Calculated results with some random noise added

Within approximate HSE06, Ca at a site normally held by Hf next to one S atom in place of a host O atom in monoclinic HfO2 is found to have a transition level above valence band (+2/0) of 1.81 eV.